Rough figures, taken from calculations and perturbed at random

approximate HSE06 gives the As-As pair (As_Si–As_Si) in 4H-silicon carbide (space group #186) (remark: a level of As_Si–As_Si(0) may be missing) a binding energy of the complex for As_Si[1+] + As_Si[1+] + 2 e⁻ → (As_Si–As_Si)[0] (positive = bound) of -0.05 eV.

approximate HSE06 predicts that the Si-N pair (Si_Al–Nᵢ) in aluminum nitride (remark: the host may rearrange around Si_Al–N_i(-2)) has a binding energy of the complex for Si_Al[1+] + Nᵢ[3-] → (Si_Al–Nᵢ)[2-] (positive = bound) of 2.07 eV.

approximate HSE06 predicts that the Bi-F pair (Bi_Si–Fᵢ) in silicon has a binding energy of the complex for neutral defects (positive = bound) of 1.79 eV.

approximate HSE06 gives the Al-Hf pair (Al_Si–Hf_Si) in alpha-quartz silica (space group #154) a binding energy of the complex for Al_Si[0] + Hf_Si[0] → (Al_Si–Hf_Si)[0] (positive = bound) of -0.12 eV.

approximate HSE06 predicts that the Sr-Sr pair (Sr_Hf–Sr_Hf) in monoclinic ordered Hf₀.₅Zr₀.₅O₂ (space group #7) (ordered arrangement of the alloy atoms) (remark: the host may rearrange around Sr_Hf–Sr_Hf(0)) has a binding energy of the complex for neutral defects (positive = bound) of 0.93 eV.

approximate HSE06 predicts that the N-Sc pair (N_O–Sc_Hf) in monoclinic hafnium oxide (space group #14) (remark: N_O–Sc_Hf(+3) has rearranged away from the named sites) has a binding energy of the complex for N_O[4+] + Sc_Hf[1-] → (N_O–Sc_Hf)[3+] (positive = bound) of 1.59 eV.

approximate HSE06 gives P on N's site next to interstitial Be in wurtzite GaN (space group P63mc) (remark: the host may rearrange around P_N–Be_i(0)) a binding energy of the complex for P_N[0] + Beᵢ[2+] + 2 e⁻ → (P_N–Beᵢ)[0] (positive = bound) of 0.46 eV.

approximate HSE06 gives La on Zr's site next to interstitial F in monoclinic ZrO2 (space group P21/c) (remark: the host may rearrange around La_Zr–F_i(0); the host may rearrange around F_i(0); F_i can rearrange into a lower defect) a binding energy of the complex for La_Zr[0] + Fᵢ[0] → (La_Zr–Fᵢ)[0] (positive = bound) of 2.44 eV.